Surrogate-model predictions

{"compound": "polar orthorhombic HfO2", "system": "As on O's site next to interstitial Li", "method": "ML-predicted HSE06", "remark": "shallow levels aren't counted", "location of ε(+2/0) above the valence band edge [eV]": 2.36}
{"compound": "GaN", "space_group": "P63mc", "system": "Mo migration by the vacancy mechanism, wurtzite, on Ga's site, paired with a vacancy of Ga, charge 0", "method": "surrogate r2SCAN", "rate-limiting migration barrier [eV]": 2.82}
{"compound": "3C-SiC", "system": "vacancy-mediated I_Si (V_Si partner), q = -1", "method": "estimated HSE06", "diffusion barrier [eV]": 4.98}